{"formula": "Sc3PdCu2", "sg": "P4/mmm", "xc": "ML-r2SCAN meta-GGA", "reflectance (650 nm) [%]": 55}